ML estimates for possibly hypothetical materials:

## Sc2Co2Sn in Immm
ML-r2SCAN results
interband imaginary permittivity ε″ at 1 eV: 28.5

## Sr3Pd4Ag4 in Immm
ML-r2SCAN results
interband imaginary permittivity ε″ at 1 eV: 22.1

## Li4Sm3Si4 in Immm, No. 71
ML-r2SCAN results
interband imaginary permittivity ε″ at 1 eV: 15.1

## BaHf2ScPt in P4/mmm, No. 123
ML-r2SCAN results
interband imaginary permittivity ε″ at 1 eV: 24.9

## LaMgGe2Si in I4mm, No. 107
ML-r2SCAN results
interband imaginary permittivity ε″ at 1 eV: 32.7

## LaRhIrSnP in P4/nmm, No. 129
ML-r2SCAN results
interband imaginary permittivity ε″ at 1 eV: 25.6

## Ra6Sn2NF in Fm-3m, No. 225
ML-r²SCAN+rVV10 results
interband imaginary permittivity ε″ at 1 eV: 10.8

## TiFeCo2Ge2Ga2 in P-4m2, No. 115
ML-r2SCAN results
interband imaginary permittivity ε″ at 1 eV: 31.9

## Ba2NiAg3In4 in P-4m2, No. 115
ML-r2SCAN results
interband imaginary permittivity ε″ at 1 eV: 32.6

## LaPtMgAs2 in P4/nmm, No. 129
ML-r2SCAN results
interband imaginary permittivity ε″ at 1 eV: 14.4

## Mg15Ti in P-6m2, No. 187
ML-r2SCAN results
interband imaginary permittivity ε″ at 1 eV: 75

## Ni3YAu4 in R-3m, No. 166
ML-r2SCAN results
interband imaginary permittivity ε″ at 1 eV: 40.8

## Ag5AuAl6 in Immm, No. 71
ML-r2SCAN results
interband imaginary permittivity ε″ at 1 eV: 41.7

## Mg9In2Ge in P4/mmm, No. 123
ML-r2SCAN results
interband imaginary permittivity ε″ at 1 eV: 34.8

## Y6Ni2Cu in Immm
ML-r2SCAN results
interband imaginary permittivity ε″ at 1 eV: 36.0

## SrPd3O4 in Pm-3n, No. 223
ML-r2SCAN results
interband imaginary permittivity ε″ at 1 eV: 12.2